1. PdBaS2 in Cmcm, neutral S vacancy, S-rich growth conditions: ML-DFT-r2SCAN formation energy E_f 2.14 eV
2. Rh7Pd2ZrHf3 in P4/mmm: ML-DFT-r2SCAN E_f -0.92 eV per atom
3. TcIn36Te18Se17 in P3m1: ML-r2SCAN+rVV10 incompressibility 27.4 GPa
4. AlInCu2Te4 in I-4: ML-DFT-r2SCAN average LTC at 300 K excluding isotope scattering, from r2SCAN Boltzmann transport calculations 8.1 W m⁻¹ K⁻¹